Machine-learning estimates, not calculations

ordered Hf₀.₅Zr₀.₅O₂ (Pc), La–C defect pair (La(Zr)–C(Zr)), alloy in an ordered configuration by ML-predicted HSE06 hybrid DFT => E_bind (EF at the CBM, positive if bound) 0.13 eV